Properties predicted by machine learning (not calculations).

trigonal Y₂Co₃PtIn₂ (P3m1) by ML-r²SCAN → R at λ = 650 nm 55.8 %
tetragonal ZrTi₉Ge₄ (I4/mcm) by ML-r²SCAN → R at λ = 650 nm 52.4 %
hexagonal Ti₄SiFeN₂ (P6̄m2) by ML-r²SCAN → R at λ = 650 nm 55.4 %
trigonal LaScRh₂Cu₂ (P3̄m1) by ML-r²SCAN → R at λ = 650 nm 58.0 %
V7Cr (Pm-3) by ML-r²SCAN → R at λ = 650 nm 58.7 %
monoclinic LaIn₃Ga (C2/m) by ML-r²SCAN → R at λ = 650 nm 68.9 %
tetragonal LaPt₂Al₂ (I4/mmm) by ML-r²SCAN → R at λ = 650 nm 67.4 %
Ca4RhPt (C2/c) by ML-r²SCAN → R at λ = 650 nm 54.8 %
monoclinic Sr₂Mg₃Zn₂ (C2/m) by ML-r²SCAN → R at λ = 650 nm 71.7 %
monoclinic YAl₁₁Rh (C2/m) by ML-r²SCAN → R at λ = 650 nm 75.2 %
rhombohedral Ag₄NaP₁₀ (R3m) by ML-r²SCAN → R at λ = 650 nm 27.8 %
orthorhombic Mg₃InGa₂ (Cmmm) by ML-r²SCAN → R at λ = 650 nm 72.2 %
Ag8In4Al (C2/m) by ML-r²SCAN → R at λ = 650 nm 78.7 %
trigonal Hf₅Ti₆Ag (P3₁) by ML-r²SCAN → R at λ = 650 nm 59.5 %
hexagonal La₇Ga₃ (P6₃mc) by ML-r²SCAN → R at λ = 650 nm 63.8 %
SnSe (P63/mmc) by ML-r²SCAN → R at λ = 650 nm 52.2 %